Estimated by a model fitted to DFT

Compound & Functional & Remark & Result \\
\hline
film of V3B2(110) on ZrAl3(101) & ML-r2SCAN+rVV10 & - & work of separation per unit area 3.85 J/m^2 \\
Si3N4(10−10) (β-silicon nitride structure) covered by Re(0001) & ML-r2SCAN+rVV10 & this method failed its lab check & interface separation energy 2.7 J/m^2 \\
film of Cr5B3(001) on ScSe(100) & ML-r2SCAN+rVV10 & - & work of separation per unit area 2.9 J/m^2 \\
film of YbIn(110) on Bi2GeTe4(0001) & ML-r2SCAN+rVV10 & this method failed a lab check: work of separation & work of separation per unit area 1.04 J/m^2 \\
film of PtAl(100) on K2PtS2(001) & ML-r2SCAN+rVV10 & this method failed a lab check: work of separation & work of separation per unit area 0.47 J/m^2 \\
film of SrGa4(112) on NbIr(110) & ML-r2SCAN+rVV10 & - & work of separation per unit area 3.1 J/m^2 \\
RuSi(110) (caesium chloride structure) covered by Ag(111) & ML-r2SCAN+rVV10 & this method has passed no lab check, and failed one on pairs that react & interface separation energy 2.26 J/m^2 \\
film of SrAg5(0001) on Al(110) & ML-r2SCAN+rVV10 & - & work of separation per unit area 1.89 J/m^2 \\
film of YbHg(110) on CuInTe2(110) & ML-r2SCAN+rVV10 & this method failed a lab check: work of separation & work of separation per unit area 1.47 J/m^2 \\
film of NbO(100) on TiC(100) & ML-r2SCAN+rVV10 & - & work of separation per unit area 5.17 J/m^2 \\
film of CoGa(110) on ThRh3(111) & ML-r2SCAN+rVV10 & - & work of separation per unit area 3.5 J/m^2 \\
film of Cs2PtCl6(111) on CsO(010) & ML-r2SCAN+rVV10 & - & work of separation per unit area 0.5 J/m^2 \\